# Predictions of a model fitted to DFT (not simulated directly)

Crystal  Space group  Theory  Remark  Result
largely disordered MoTl gate on amorphous Al₂O₃  -  ML-r2SCAN  a learned potential made the glass  unrelaxed interfacial separation energy per unit area 0.7 J/m^2
Cs4SnTe4  P-43n  ML-r2SCAN+rVV10  -  predicted E_gap 1.9 eV
PdLaKO₃  C2/m  ML-r2SCAN  -  predicted E_gap 0.7 eV
ZrGe₂/AlN(0001) interface  -  ML-r2SCAN with HSE06 band edges  this method failed a lab check  n-type Schottky barrier height 2.5 eV